Estimates, from a fitted model

For each compound: ML-estimated band gap E_g [eV]; ML-estimated highest phonon frequency [cm⁻¹]; ML-estimated room-temperature thermal conductivity [W/mK]; ML-estimated enthalpy of formation [eV/at.]; ML-estimated bulk modulus K [GPa]
Sb1.7Te0.3Se3, 1.08 232 0.76 -0.20 29.8
NaSm(PO3)2, 6.00 1119 1.7 -2.94 70
Rb0.2K0.8Na2BO3 (Pmmn), 4.89 1267 1.5 -2.22 51
NdMg2H7Pd, 1.12 1482 4.5 -0.45 64
Al0.9Sc0.1CoO3, 2.37 741 8 -2.40 246
GdH5C4SO7F2, 4.81 2886 1.5 -1.42 27.7
Zr2.86N3.5O0.5, 2.36 712 5.6 -2.02 220
Ti7Ni2O16, 2.45 822 2.7 -2.94 181
K3SrMnAs3, 0.75 299 1.2 -0.70 25.3
CBr3.68Cd0.32, 3.59 852 0.9 -0.23 10.5
SnCuO3, 2.73 712 7.2 -1.44 90
K2Sc4ZnSb2Se13, 1.37 297 0.9 -1.25 35.4
SnTlInS4, 2.00 363 0.77 -0.58 24.8
KCo2YbO5, 1.38 674 3.9 -2.07 119
NaSbTeO6, 3.39 749 6.3 -1.54 74
K2Ta4O11, 3.94 967 2.7 -2.98 129
CaZrO0.2S2.8, 2.23 445 1.5 -2.13 77
Bi0.04Te0.06Pb0.98S0.588As0.392, 0.48 239 0.59 -0.34 44.2
BaMgS2, 3.83 342 1.8 -2.05 51
Ag2TeP2Se6 (No. 147), 1.63 447 0.56 -0.16 20.8
NaInSi3Se8, 2.51 509 0.73 -0.69 25.5
IrC2(BrN)2, 2.75 2309 3.2 0.13 13.1
Co3VCl3Se2O11 (No. 2), 2.26 977 1.7 -1.25 38.5
C0.5Zn0.5Ge1.7Ga0.3N3, 3.32 1311 7.9 -0.20 124
Ag2ZnGe0.4Sn0.6S4, 2.12 390 0.67 -0.48 57
Na4Be3P3BrO12, 6.83 1199 2.7 -2.69 67
Na0.1Li0.9NbO3, 3.77 869 3.2 -2.77 121
Ga2K0.3O2.8908S0.0292, 4.22 815 5.2 -2.24 125
Cs3In0.01Al0.99As2, 1.37 369 0.60 -0.66 15.4
Ba2Si3Au, 0.29 412 2.9 -0.64 57
Ag2BaO4Sn, 2.10 638 1.6 -1.55 76
CeRh0.4Ir3.6Ga2Ge4, 0.31 330 2.6 -0.65 158